Properties predicted by machine learning for known or invented materials (not first-principles results)

Q: What does ML-r²SCAN+rVV10 give for HfIrMo2 [F-43m]?
A: The B0 is 252 GPa.

Q: What does ML-HSE06 + SOC give for Al0.875Ga0.125P/InAs0.625P0.375 on GaAs(001) (remark: this method failed a lab check)?
A: The CBO (second layer − the first layer) is -0.22 eV.

Task: estimate the ML-r²SCAN+rVV10 result for F-43m GaAs(110) on I4/mmm KrF2(112) (remark: this method failed a lab check).
Answer: W_sep 2.58 J/m²

Task: estimate the ML-r2SCAN meta-GGA result for Re3Al on an a-Al2O3 substrate (remark: a learned potential made the glass).
Answer: unrelaxed work of adhesion 2.05 J/m²